Surrogate-model predictions

Fm-3m ThSe(100) on P-62m CaAgAs(10-10) by surrogate r2SCAN+rVV10 (remark: this method failed a lab check: work of separation) -> interface separation energy 1.4 J m-2
Im-3m Fe(111) on Fd-3m Ti2C(111) by surrogate r2SCAN+rVV10 -> interface separation energy 4.4 J m-2
film of Ta (100) on Nb₂AlC (10-10) by surrogate r2SCAN+rVV10 -> interface separation energy 2.9 J m-2
film of TiC (100) on YGe₃ (010) by surrogate r2SCAN+rVV10 -> interface separation energy 2.3 J m-2
film of KBr (100) on Ag₂BaGeS₄ (001) by surrogate r2SCAN+rVV10 -> interface separation energy 0.3 J m-2
film of V₃B₄ (001) on Ti₅Si₄ (101) by surrogate r2SCAN+rVV10 -> interface separation energy 4.7 J m-2
film of V₂GaC (0001) on SrSn (001) by surrogate r2SCAN+rVV10 -> interface separation energy 2.1 J m-2
film of Hf₅Ge₃ (10-11) on NbIr (100) by surrogate r2SCAN+rVV10 -> interface separation energy 4.9 J m-2